{"formula": "Pb2CuZrSe5", "sg": "Cmc21", "xc": "ML-r²SCAN", "13 component of the elastic stiffness tensor in Voigt notation [GPa]": 25}